Formula  Theory  Remark  Reversible work per unit area to separate the interface into two free surfaces [J/m2]
Ta(110) on TaN-ended Ta2N(−12−11) (ε-Fe2N structure)  ML-r²SCAN+rVV10  this method failed a lab check  4.56
Pb (111) deposited on MoB (112) (α-MoB structure)  ML-r²SCAN+rVV10  this method failed a lab check  1.68
Sn (100) deposited on GeO₂ (110) (rutile structure)  ML-r²SCAN+rVV10  this method failed a lab check  0.95
Pt (001) deposited on BaF₂ (110) (fluorite structure)  ML-r²SCAN+rVV10  this method failed a lab check  0.54
Ag (111) deposited on TeO₂ (100) (paratellurite structure)  ML-r²SCAN+rVV10  this method failed a lab check  0.41
Nb (110) deposited on C-terminated WC (0001) (tungsten carbide structure)  ML-r²SCAN+rVV10  this method failed a lab check  6.59
Rh (111) deposited on Mo-terminated MoC (0001) (tungsten carbide structure)  ML-r²SCAN+rVV10  this method failed a lab check  5.68
CuZn (110) deposited on SnO (001) (litharge structure)  ML-r²SCAN+rVV10  this method failed a lab check  0.92
Al(111) on LaScO3(001) (orthorhombic perovskite structure)  ML-r²SCAN+rVV10  this method failed a lab check  1.31
Cr (110) deposited on CeO₂ (110) (fluorite structure)  ML-r²SCAN+rVV10  this method failed a lab check  2.49
Ru(0001) on ZnO(11−20) (wurtzite structure)  ML-r²SCAN+rVV10  this method failed a lab check  1.85
Be (0001) deposited on SnO2-terminated BaSnO₃ (001) (cubic perovskite structure)  ML-r²SCAN+rVV10  this method failed a lab check  1.86
Ba (110) deposited on VC (110) (rock salt structure)  ML-r²SCAN+rVV10  this method failed a lab check  2.52
Ta (110) deposited on Pt₂Si (112) (ThH2 structure)  ML-r²SCAN+rVV10  this method failed a lab check  4.42
Zn(0001) on ZrN(001) (rock salt structure)  ML-r²SCAN+rVV10  this method failed a lab check  1.61
Cu(001) on B-ended NbB2(0001) (aluminium diboride structure)  ML-r²SCAN+rVV10  this method failed a lab check  3.62